Machine-learning estimates for real and hypothetical materials.

CuCNH2S2 [P212121], C vacancy by ML-HSE06 (remark: further charges may be stable) -> (0/-) CTL above the VBM 1.2 eV